Estimated by a model fitted to DFT

ML-predicted r2SCAN+rVV10 run on Nb2C (01−12)/Re (0001) interface (remark: this method has passed no lab check, and failed one on pairs that react) finished: interfacial cleavage energy = 4.08 J/m²
ML-predicted r2SCAN+rVV10 run on Cu2SiSe3 (010)/ZrSe3 (001) interface finished: work of separation (WoS) = 0.29 J/m²
ML-predicted r2SCAN+rVV10 run on LaRh2 (110)/rhombohedral LaAlO3 (11-20) interface (remark: this method failed a lab check: work of separation) finished: work of separation (WoS) = 1.77 J/m²
ML-predicted r2SCAN+rVV10 run on Co2MnSi (111)/Hf5Si3 (0001) interface finished: work of separation (WoS) = 4.29 J/m²
ML-predicted r2SCAN+rVV10 run on Pm-3n Nb3Au(110) on Pnma Pt3Ge2(100) finished: work of separation (WoS) = 4.5 J/m²
ML-predicted r2SCAN+rVV10 run on Tb (10-10)/LaOCl (001) interface (remark: this method failed a lab check: work of separation) finished: work of separation (WoS) = 0.54 J/m²
ML-predicted r2SCAN+rVV10 run on Ta3N5 (001)/ZrSe2 (0001) interface finished: work of separation (WoS) = 0.56 J/m²
ML-predicted r2SCAN+rVV10 run on Mg (10-10)/ScAlCO (10-11) interface (remark: this method failed a lab check: work of separation) finished: work of separation (WoS) = 1.51 J/m²
ML-predicted r2SCAN+rVV10 run on VH2 (111)/Ag (110) interface finished: work of separation (WoS) = 1.56 J/m²
ML-predicted r2SCAN+rVV10 run on HfSiS (001)/CdBr2 (0001) interface (remark: this method failed a lab check: work of separation) finished: work of separation (WoS) = 0.28 J/m²
ML-predicted r2SCAN+rVV10 run on Im-3m Cr(100) on Cmcm SrSn(111) finished: work of separation (WoS) = 1.59 J/m²
ML-predicted r2SCAN+rVV10 run on InTe (111)/HfGe2 (021) interface finished: work of separation (WoS) = 1.09 J/m²
ML-predicted r2SCAN+rVV10 run on HfRu (100)/As (0001) interface finished: work of separation (WoS) = 2.69 J/m²
ML-predicted r2SCAN+rVV10 run on I-42m V3S(101) on Pmmn Cu3Al(100) finished: work of separation (WoS) = 2.77 J/m²
ML-predicted r2SCAN+rVV10 run on CuAu3 (100)/NiSi (011) interface finished: work of separation (WoS) = 2.87 J/m²
ML-predicted r2SCAN+rVV10 run on MnAl (001)/AgScSe2 (10-10) interface (remark: this method failed a lab check: work of separation) finished: work of separation (WoS) = 1.77 J/m²
ML-predicted r2SCAN+rVV10 run on LaGa2 (0001)/Cu2GeTe3 (121) interface finished: work of separation (WoS) = 2.25 J/m²
ML-predicted r2SCAN+rVV10 run on MoP (10-11)/YPt2 (110) interface finished: work of separation (WoS) = 3.21 J/m²
ML-predicted r2SCAN+rVV10 run on Fm-3m Rh(110) on P43212 Y2Ge2O7(001) (remark: this method failed a lab check: work of separation) finished: work of separation (WoS) = 1.29 J/m²
ML-predicted r2SCAN+rVV10 run on SrF2 (110)/Ni (111) interface (remark: this method failed a lab check: a work of adhesion's change between two substrates) finished: interfacial cleavage energy = 0.53 J/m²
ML-predicted r2SCAN+rVV10 run on NiTe2 (0001)/TaTe2 (20-1) interface finished: work of separation (WoS) = 0.42 J/m²
ML-predicted r2SCAN+rVV10 run on Cu (100)/PrMg2 (111) interface finished: work of separation (WoS) = 2.35 J/m²
ML-predicted r2SCAN+rVV10 run on RhSi (110)/InGaAs2 (100) [zincblende (110)] interface (remark: this method failed a lab check: work of separation) finished: work of separation (WoS) = 1.37 J/m²
ML-predicted r2SCAN+rVV10 run on YCu5 (10-10)/WSi2 (101) interface finished: work of separation (WoS) = 2.92 J/m²